Approximate values from a learned model (not first-principles results).

Compound; Symmetry; Theory; Result
ScCuSn; F-43m; ML-r²SCANh; predicted bandgap energy 0.23 eV
(101)-oriented InPtAl surface; Pnma; ML-DFT-r2SCAN; vacuum work function 4.25 eV